Machine-learning estimates for possibly hypothetical materials:

Calculations on a (001)-oriented surface of lanthanum nickel rhodium silicide LaNiRhSi2 (I-4m2) with ML-r²SCAN yield a surface energy of 1.41 J/m2.
Calculations on W on Gd's site in Gd6WO12 (R-3) with ML-HSE06 (remark: further charges may be stable) yield a transition level above valence band (+1/0) of 3.66 eV.
Calculations on amorphous Ta81Sr11Hf8 oxide with ML-r²SCAN+rVV10 (remark: a learned potential made the glass) yield a density of 7.47 g/cm³.
Calculations on migration of the Zn interstitial in ordered ZnS0.5Se0.5 (P-4m2) (ion charge: 2, path: the easiest) with ML-HSE06 on a learned potential's paths yield a migration barrier of 0.56 eV.
With ML-r²SCAN, we obtain for the crystalline Ta3WC4/amorphous ZrO2 interface, interfacial oxygen 2 nm⁻² (remark: a learned potential made the glass) a unrelaxed work of separation of 3.86 J/m².
With ML-r²SCAN, we obtain for the Ni-Cu-Zn compound NiCu4Zn (C2/m) a predicted band gap of 0.00 eV.
Calculations on ScInGeO5 (P1) with ML-DD-r²SCANH with spin-orbit coupling yield a predicted band gap of 5.48 eV.
Calculations on Ca2YNbO6 (Pc) (at 300 K) with ML-r²SCAN yield an isotopically pure lattice thermal conductivity of 1.87 W/(m K).
With ML-r²SCAN with HSE06 band edges, we obtain for Co replacing Mg in calcium magnesium nitride CaMg2N2 (P-3m1) (at the allowed chemical potentials that minimize its formation energy) (remark: further charges may be stable) a formation energy with Fermi level in mid gap of 1.02 eV.
Calculations on huntite-type GdFe3(BO3)4 with ML-r²SCAN+U and HSE06 yield an electronic permittivity of 3.86.
Calculations on O vacancy in YTaO4 (C2/c) with ML-HSE06 (remark: further charges may be stable) yield a transition level above valence band (+1/0) of 3.90 eV.
With ML-r²SCAN+rVV10 with HSE06 band edges, we obtain for hexagonal Co (0001) on top of hexagonal LiNbO2 (0001) (remark: this method failed a lab check) an electron barrier of 2.24 eV.